Estimated by a model fitted to DFT

* cubic diamond (C), Ru_C-As_C complex: ML-predicted HSE06 association energy for As_C (q = 0) + Ru_C (q = -1) → (As_C–Ru_C) (q = -1) (positive = bound) 3.51 eV
* wurtzite ZnO, Cu_Zn-C_O complex: estimated HSE06 (remark: shallow levels aren't counted) (+1/0) donor level below the conduction band 1.34 eV
* diamond cubic Si, V_Si-Be_Si complex: ML-estimated HSE06 association energy for Be_Si (q = -2) + V_Si (q = +2) + h⁺ → (Be_Si–V_Si) (q = +1) (positive = bound) 2.15 eV
* zinc-blende SiGe, V_Si-Zn_Ge complex, alloy in an ordered configuration: ML-HSE06 association energy for E_F at midgap (positive = bound) 0.73 eV
* wurtzite GaN, V_N-N_Ga complex: surrogate HSE06 association energy for E_F at the CBM (positive = bound) 2.84 eV
* CuAu-I ordered InGaAs₂, Sn_In-Mg_In complex, alloy in an ordered configuration: ML-estimated HSE06 association energy for Mg_In (q = -1) + Sn_In (q = +1) → (Mg_In–Sn_In) (q = 0) (positive = bound) 0.24 eV
* monoclinic HfO2 [P21/c], Be on Hf's site next to interstitial Cu: ML-predicted HSE06 association energy for neutral defects (positive = bound) 7.19 eV
* cubic BN, Liᵢ-N_B complex: surrogate HSE06 association energy for N_B (q = -1) + Liᵢ (q = +1) → (N_B–Liᵢ) (q = 0) (positive = bound) 2.92 eV